Q: What does ML-DFT-r2SCAN give for Tl2CeBiS4 [P2/m] (at 300 K)?
A: The frequency below which heat is carried (50%) is 32.7 cm-1.

Q: What does ML-r2SCAN+rVV10 shifted to the HSE06 gap give for CsPaP2 [R-3m]?
A: The efficiency of an ideal solar cell 0.5 μm thick by direct absorption is 20.4 %.

Q: What does ML-DFT-r2SCAN give for Ti4Co2Al5 [P2/m]?
A: The log moment slope with log volume is 3.89.

Task: estimate the ML-HSEsol result for Zr4VN7 [C2].
Answer: predicted least direct gap 1.82 eV

Task: estimate the ML-r2SCAN+rVV10 with HSE06 band edges result for a Ga-on-In antisite defect in LaIn2GaS6 [P2_1/m] (in the growth that favours it most) (remark: further charges may be stable).
Answer: formation energy with Fermi level at valence band top (charge 0) 0.34 eV

Q: What does ML-r2SCAN+rVV10 give for amorphous Ge22Te56Se22 (remark: a learned potential made the glass)?
A: The mean coordination is 2.5.

Q: What does ML-DFT-r2SCAN give for NiPdInAl [I-4m2]?
A: The interband ε2 (5 eV) is 8.28.

Q: What does ML-r2SCAN+rVV10 and r2SCAN give for Cu2CoGaS4 [R32]?
A: The electron polaron binding is 5 meV.

Task: estimate the ML-DFT-r2SCAN result for Cr6GeN3 [P1].
Answer: hydrostatic bulk modulus 127 GPa

Q: What does ML-DFT-r2SCAN give for Ra5Th2Ga2O12 [Pm] (at 300 K)?
A: The lattice thermal diffusivity is 0.57 mm²/s.

Task: estimate the ML-r2SCAN+rVV10 shifted to the HSE06 gap result for CH10GaFN2O6P2 [Cmcm].
Answer: refractive index at long wavelengths 1.546

Q: What does ML-r2SCAN+rVV10 give for C6H19N4O7P [P2_1]?
A: The mean sound speed is 2.53 km/s.

Q: What does ML-DFT-r2SCAN give for CoPt5Sb [P4/mmm]?
A: The rms Fermi velocity is 4.70 ×10⁵ m/s.

Task: estimate the ML-r2SCAN+rVV10 result for C10H6AgVO2 [C2/c].
Answer: hole density of states mass 7.4 m_e

Q: What does ML-DFT-r2SCAN give for LaZrVN3 [R-3]?
A: The states at Fermi level with spin-orbit coupling is 0.319 per eV per atom.

Q: What does ML-r2SCAN shifted to the HSE06 gap give for MgHf2Cl10 [C2/c]?
A: The birefringence at long wavelengths is 0.040.